crystal, space group, system, theory, remark, formation energy for EF in the middle of the band gap [eV]
W3Sb2O12, P-3m1, "interstitial W, in the growth that favours it most", ML-r2SCAN with HSE06 band edges, further charges may be stable, 4.13
BaTi2Ge3O11, Cmce, "K on Ba's site, in the growth that favours it most", ML-r2SCAN with HSE06 band edges, further charges may be stable, 0.46
orthorhombic K₂AuP, Cmcm, "O_{P} center, at the chemical potential limit most favorable to the defect", ML-r2SCAN+rVV10 with HSE06 band edges, further charges may be stable, 1.99
ZnCd2S3, Cc, "S on Cd's site, in the growth that favours it most", ML-r2SCAN+rVV10 with HSE06 band edges, further charges may be stable, 2.19